Within ML-HSE06+SOC, the GaAs$_{0.3125}$Sb$_{0.6875}$–Al$_{0.1875}$Ga$_{0.8125}$As$_{0.625}$P$_{0.375}$ heterointerface (substrate: GaAs(110)) (remark: this method failed a lab check) is found to have a hole barrier from the first layer into the second of 1.13 eV.
Within ML-r2SCAN with HSE06 band edges, the V$_{3}$Pt/GaAs(001) interface (remark: this method failed a lab check) is found to have an electron barrier of 0.71 eV.
Within ML-r2SCAN with HSE06 band edges, a silver self-interstitial ($\mathrm{Ag_{i}}$) in Ag$_{3}$Br$_{2}$F (space group Cmc2$_{1}$, orthorhombic) (remark: further charges may be stable) is found to have a transition level above valence band (+1/0) of 1.73 eV.
the CdSe$_{0.1875}$Te$_{0.8125}$–InSb heterointerface (substrate: CdTe(001)) was studied in ML-HSE06+SOC (remark: this method failed a lab check), where its electron barrier from the first layer into the second equals -0.26 eV.
Na$_{3}$Fe$_{5}$Ni$_{10}$Ge$_{4}$Pd$_{2}$ (space group P4/mmm, tetragonal) was studied in ML-PBEsol, where its shear modulus equals 42.5 GPa.
Rh$_{2}$YSr (space group P4/mmm, tetragonal) was studied in ML-r2SCAN, where its bulk modulus equals 81 GPa.
Within ML-r2SCAN, Mo solute in Al at 800 K is found to have a free energy of segregation to grain boundaries of -0.33 eV.
ZrSiTc$_{2}$O$_{8}$ (space group P6$_{3}$, hexagonal) was studied in ML-r2SCAN (remark: without LO-TO splitting), where its highest zone-center phonon frequency equals 900 cm⁻¹.